Machine-learning estimates, not calculations

{"formula": "cubic CdSe(100) covered by orthorhombic Cu2GeTe3(010)", "xc": "ML-predicted r²SCAN+rVV10", "remark": "this method failed a lab check: work of separation", "work of separation [J/m²]": 0.38}
{"formula": "NiAl(110) on NbSi2(0001) (C40 structure)", "xc": "ML-predicted r²SCAN+rVV10", "remark": "this method has passed no lab check, and failed one on pairs that react", "work of separation [J/m²]": 3.46}
{"formula": "K(110) on TaN(11−20) (ε-TaN structure)", "xc": "ML-predicted r²SCAN+rVV10", "remark": "this method has passed no lab check, and failed one on pairs that react", "work of separation [J/m²]": 1.09}
{"formula": "Pb(001) on Ti5Si3(10−10)", "xc": "ML-predicted r²SCAN+rVV10", "remark": "this method has passed no lab check, and failed one on pairs that react", "work of separation [J/m²]": 1.5}
{"formula": "cubic KCl(110) covered by hexagonal TaB2(10-11)", "xc": "ML-predicted r²SCAN+rVV10", "remark": "this method failed a lab check: work of separation", "work of separation [J/m²]": 0.5}
{"formula": "orthorhombic PbO(100) covered by trigonal Ta2C(0001)", "xc": "ML-predicted r²SCAN+rVV10", "remark": "this method failed a lab check: work of separation", "work of separation [J/m²]": 1.05}
{"formula": "CuAu(101) on Ni2B(112)", "xc": "ML-predicted r²SCAN+rVV10", "remark": "this method has passed no lab check, and failed one on pairs that react", "work of separation [J/m²]": 2.99}
{"formula": "chalcopyrite CuBS2(101) covered by tetragonal Nb4O5(201)", "xc": "ML-predicted r²SCAN+rVV10", "remark": "this method failed a lab check: work of separation", "work of separation [J/m²]": 1.16}
{"formula": "Fm-3m Al(100) on P63/mmc C(0001)", "xc": "ML-predicted r²SCAN+rVV10", "work of separation [J/m²]": 0.29}
{"formula": "cubic TmAu(111) covered by fcc Ag(111)", "xc": "ML-predicted r²SCAN+rVV10", "work of separation [J/m²]": 2.2}
{"formula": "cubic BaSe(100) covered by hexagonal La(0001)", "xc": "ML-predicted r²SCAN+rVV10", "remark": "this method failed a lab check: work of separation", "work of separation [J/m²]": 0.81}
{"formula": "P63mc AlN(10-10) on P2/c ScNbO4(010)", "xc": "ML-predicted r²SCAN+rVV10", "work of separation [J/m²]": 2.16}
{"formula": "CuPd(110) on NiSi2(110) (fluorite structure)", "xc": "ML-predicted r²SCAN+rVV10", "remark": "this method has passed no lab check, and failed one on pairs that react", "work of separation [J/m²]": 3.66}
{"formula": "tetragonal W5Si3(110) covered by bcc Na(110)", "xc": "ML-predicted r²SCAN+rVV10", "work of separation [J/m²]": 1.51}
{"formula": "tetragonal Ta2Si(101) covered by trigonal ZrTe2(0001)", "xc": "ML-predicted r²SCAN+rVV10", "work of separation [J/m²]": 1.31}
{"formula": "Fm-3m Co2MnSi(111) on Fm-3m Co2MnAl(100)", "xc": "ML-predicted r²SCAN+rVV10", "work of separation [J/m²]": 4.65}
{"formula": "cubic AlAs(110) covered by tetragonal V3B2(201)", "xc": "ML-predicted r²SCAN+rVV10", "remark": "this method failed a lab check: work of separation", "work of separation [J/m²]": 2.47}
{"formula": "trigonal Ag2F(10-10) covered by 1T-PtTe2(0001)", "xc": "ML-predicted r²SCAN+rVV10", "work of separation [J/m²]": 0.77}
{"formula": "P-43m Cu3NbSe4(110) on P21/c LaTaO4(100)", "xc": "ML-predicted r²SCAN+rVV10", "work of separation [J/m²]": 0.76}
{"formula": "L12 HfIr3(111) covered by orthorhombic RuB2(001)", "xc": "ML-predicted r²SCAN+rVV10", "work of separation [J/m²]": 4.52}
{"formula": "Fm-3m Rh(110) on Pm-3m HoHg(111)", "xc": "ML-predicted r²SCAN+rVV10", "work of separation [J/m²]": 4.29}
{"formula": "fcc Rh(111) covered by cubic ScPd3(111)", "xc": "ML-predicted r²SCAN+rVV10", "work of separation [J/m²]": 3.97}
{"formula": "tetragonal YPO4(110) covered by cubic YB6(111)", "xc": "ML-predicted r²SCAN+rVV10", "remark": "this method failed a lab check: work of separation", "work of separation [J/m²]": 1.14}
{"formula": "Fm-3m YH2(111) on Fm-3m GeTe(111)", "xc": "ML-predicted r²SCAN+rVV10", "remark": "this method failed a lab check: work of separation", "work of separation [J/m²]": 0.99}
{"formula": "SiO2(101) [P4_12_12] covered by C40 TaGe2(0001)", "xc": "ML-predicted r²SCAN+rVV10", "remark": "this method failed a lab check: work of separation", "work of separation [J/m²]": 2.59}
{"formula": "cubic ZrN(100) covered by tetragonal PaAs2(001)", "xc": "ML-predicted r²SCAN+rVV10", "work of separation [J/m²]": 1.36}
{"formula": "hexagonal BeO(10-10) covered by β-BeO2H2(101)", "xc": "ML-predicted r²SCAN+rVV10", "work of separation [J/m²]": 1.09}
{"formula": "fcc Ni(100) covered by tetragonal Nb5Si3(100)", "xc": "ML-predicted r²SCAN+rVV10", "work of separation [J/m²]": 4.9}
{"formula": "hexagonal SrCuAs(10-10) covered by zinc-blende ZnTe(110)", "xc": "ML-predicted r²SCAN+rVV10", "work of separation [J/m²]": 0.55}
{"formula": "cubic YB6(110) covered by NaCl-type ThGe(100)", "xc": "ML-predicted r²SCAN+rVV10", "work of separation [J/m²]": 2.24}
{"formula": "tetragonal BaMoO4(001) covered by cubic CoAl(100)", "xc": "ML-predicted r²SCAN+rVV10", "remark": "this method failed a lab check: work of separation", "work of separation [J/m²]": 1.76}
{"formula": "Pm-3m BaZrO3(100) on Fm-3m ZrO2(111)", "xc": "ML-predicted r²SCAN+rVV10", "work of separation [J/m²]": 1.72}